# Output of a DFT surrogate for real and hypothetical materials

We ran ML-r2SCAN+rVV10 on RuAl(110)/MgB2(10−11) (remark: this method failed a lab check) and found that its work of separation (WoS) is 3.36 J/m^2.
We ran ML-r2SCAN+rVV10 with HSE06 band edges on Fm-3m NaCl(110) on R-3m KErTe2(10-14) (remark: 4f levels left out) and found that its ΔE_v (NaCl relative to KErTe2) is -3.97 eV.
When RbGdTeSe (space group P63mc) is calculated with ML-DFT-HSE06, the estimated band gap E_g is 2.19 eV.
We ran ML-r2SCAN+D3 on a-Ge30Si4Te66 (remark: a learned potential made the glass) and found that its E_form is 0.06 eV/atom.
When the a-SiO2/a-HfO2 interface with Ac–Pr oxide interlayer (cation ratio 50:50) is calculated with ML-DFT-r2SCAN (remark: a learned potential made the glass; this method failed a lab check; the HfO2 is largely crystalline), the V_t shift is -0.619 V.
We ran ML-DFT-HSE06 on Hf4Zn6SnPoAu12 (space group P-4m2) and found that its estimated band gap E_g is 0.00 eV.
We ran ML-r2SCAN, quasi-harmonic to first order on TiCo3PdRh (space group P6_3mc) and found that its mean linear thermal expansion coefficient at 300 K from r2SCAN is 10.5 ×10⁻⁶ K⁻¹.
When the RhTe2/single-layer SnS contact is calculated with ML-r2SCAN+rVV10, the unrelaxed work of adhesion is 0.40 J/m^2.
When a pair of Si_Ba and Ba_Si antisite defects in BaZn3Si9Pd2 (space group Pnma) (charge: 0) is calculated with ML-DFT-r2SCAN, the ΔE for site exchange of a nearby atom pair is 3.88 eV.
When MgMnIr2C (space group P4/mmm) is calculated with ML-DFT-r2SCAN, the plasma frequency is 3.45 eV.
When Sr10V6O25 (space group P-6) is calculated with ML-DFT-HSE06, the estimated band gap E_g is 3.67 eV.
We ran ML-r2SCANh on LaSbO4 (space group P2_1/c) and found that its high-frequency dielectric constant ε_∞ is 3.79.
When BaSrYBiO6 (space group P222) is calculated with ML-r2SCAN+rVV10, the G-modulus is 69 GPa.
When AcPt2Al3 (space group P6/mmm) is calculated with ML-DFT-r2SCAN, the bulk elastic modulus is 124 GPa.
We ran ML-r2SCAN+rVV10 on a-Ba67H33 (1.986 g/cc) (remark: a learned potential made the glass) and found that its Young's modulus is 22.5 GPa.
We ran ML-r2SCAN+rVV10 with HSE06 band edges on P-3m1 PtS2(0001) on R-3m Cs2O(0001) and found that its ΔE_v (PtS2 relative to Cs2O) is -0.29 eV.
When TbCr3GaFeS8 (space group Cm) is calculated with ML-DFT-r2SCAN, the conduction-band effective mass is 2.53 mₑ.
When La2HfO5 (space group P2_1/c) is calculated with ML-DFT-HSE06, the estimated band gap E_g is 5.59 eV.
When the (112) face of Hf2(BO4)(PO4) (space group I-4m2) is calculated with ML-DFT-r2SCAN, the surface energy per unit area is 1.13 J/m^2.
When the (110) face of HfMoN2 (space group Pnma) is calculated with ML-DFT-r2SCAN, the work function is 3.64 eV.
When amorphous 61.7SiO2-14.3La2O3-24MgO (mol%) is calculated with an ML model of a learned potential, the mass density is 3.63 g/cc.
When Ti6ZnIn3 (space group P2_1/m) is calculated with ML-DFT-r2SCAN, the G-modulus is 54 GPa.
We ran ML-DFT-PBEsol on the (013) face of Ga3Ge2 (space group Pmma) and found that its surface energy per unit area is 0.79 J/m^2.
When amorphous Ba39Nb33Zr28 oxide is calculated with ML-DFT-r2SCAN (remark: a learned potential made the glass), the total dielectric constant (electronic + ionic) is 16.7.